crystal	space group	functional	static dielectric constant ε0
CaSn2O2(PO4)2	No. 70	ML-PBE0	10
ScNbO4	No. 13	ML-r²SCANh	24
ordered Ba0.75Ca0.25O	No. 167	ML-r2SCAN meta-GGA	38
GaSiO3	P-31m	ML-r2SCAN meta-GGA	8
Ga2SiTe5	Pnnm	ML-r²SCAN and r²SCAN+rVV10	12
BaNb2O6	No. 54	ML-r2SCAN meta-GGA	61
MgZnSiO4	No. 91	ML-r2SCAN meta-GGA	9
Ba2Hf7O16	No. 148	ML-HSE06 hybrid DFT	19
Be5OS4	No. 36	ML-r²SCAN+rVV10	7
Cs2TeSe4	No. 5	ML-r²SCAN and r²SCAN+rVV10	10
Sr2NiTa2O8	No. 15	ML-r²SCAN+U and HSE06	17
Y4FeBr4	No. 15	ML-r²SCAN and r²SCAN+rVV10	15
Zn3MoO6	Pban	ML-r2SCAN meta-GGA	30
RbBiSe2	R-3m	ML-r2SCAN meta-GGA	40
AuScSnS3	Cmcm	ML-r²SCAN and r²SCAN+rVV10	42
Mn3CoTe4	No. 215	ML-r²SCAN and r²SCAN+rVV10	10
HoSbO4	No. 2	ML-r2SCAN meta-GGA	14
NdClO4	No. 107	ML-r2SCAN meta-GGA	9
As2S5	P21/c	ML-r²SCAN and r²SCAN+rVV10	7
KRbZnFe5S8	No. 12	ML-r²SCAN and r²SCAN+rVV10	12
Mg2VF6	No. 136	ML-r²SCAN+U and HSE06	4.8
Zn2SiBi6Te7Se6	I-4	ML-r²SCANh	42
CoGa2O4	No. 227	ML-r2SCAN meta-GGA	10
BaCdSiO4	No. 40	ML-r²SCAN+rVV10	10
SnO(SeO4)	Pnma	ML-HSE06 hybrid DFT	8
LiAl4O5(OH)3	No. 160	ML-r2SCAN meta-GGA	10
LaV2SbS7	No. 2	ML-r2SCAN meta-GGA	25
K2Sc2P2O	No. 4	ML-r2SCAN meta-GGA	13
KAg2TaSe4	No. 19	ML-r2SCAN meta-GGA	8
Cs3KRb2Ta2Te8	P-1	ML-r²SCAN and r²SCAN+rVV10	7
SrIn4SnSe8	No. 160	ML-r²SCAN0	16
Sr5(SbO4)3Br	No. 176	ML-r2SCAN meta-GGA	11